compound	space group	system	theory	remark	result
DyAsTe	Pnma, orthorhombic	O_As, in the growth regime where the defect forms most readily	ML-r²SCAN with HSE06 band edges	further charges may be stable	formation energy with Fermi level in mid gap 2.44 eV
HfNiGe2	P4/nmm, tetragonal	(001) surface plane	ML-r²SCAN	-	surface energy 1.55 J/m²
BaTeS2O8	C2/m, monoclinic	-	ML-r²SCAN and r²SCAN+rVV10	-	static permittivity 13.1
HgCd2Se3	Cc, monoclinic	-	ML-r²SCAN+rVV10	without LO-TO splitting	top optical phonon 194 cm⁻¹
monolayer SnS on CoSi2(110)	-	-	ML-r²SCAN+rVV10 with HSE06 band edges	this method failed a lab check	electron barrier 1.10 eV
AcPt3Cu6In3	Imm2, orthorhombic	(015) surface plane	ML-BEEF-vdW, on RPBE's structures	-	adsorption energy of H by BEEF-vdW -0.39 eV
Li2AcPO	Cmcm, orthorhombic	V_Li	ML-HSE06	further charges may be stable	transition level above valence band (0/-1) 0.01 eV
a-Ru-B-Y (24 at.% B and 21 at.% Y, balance Ru)	-	-	ML-r²SCAN	a learned potential made the glass; the modulus is about 15% above a fully relaxed glass's	Young's modulus 124 GPa